# Approximate values from a learned model for real and hypothetical materials

We ran ML-r²SCAN with HSE06's shift on amorphous Si86Fe14 oxynitride with 19% N (remark: a learned potential made the glass; this method failed a lab check) and found that its estimated optical band gap E_g from the Tauc plot is 4.56 eV.

We ran ML-r²SCAN with HSE06's shift on a-Si–W–Mg–O (26.4 at.% Si, 4.2 at.% W, 2 at.% Mg and 67.4 at.% O) (remark: a learned potential made the glass; this method failed a lab check) and found that its estimated optical band gap E_g from the Tauc plot is 4.78 eV.